Approximate values: calculated results with some random noise added.

Approximate PBE0 puts the charge-state transition level (0/2-) referenced to the VBM for a defect pair of a Si-on-N antisite and a H interstitial defect in beta-silicon nitride at about 4.8 eV.
For a defect pair of a Ge substitutional on Si and a Mg substitutional on Si in α-quartz silicon dioxide (No. 154), the approximate HSE charge-state transition level (0/-) referenced to the VBM is about 2.12 eV.
For the charge-state transition level (0/2-) referenced to the VBM of a defect pair of an Al substitutional on Ge and a F substitutional on O in alpha-quartz germania (No. 152) (remark: Al_Ge–F_O(-2) is lower with its parts further apart), approximate PBE0 yields 5.83 eV.
For a defect pair of a C substitutional on S and a Nb substitutional on W in 2H-tungsten disulphide (No. 194), the approximate HSE charge-state transition level (-/2-) referenced to the VBM is about 1.5 eV.
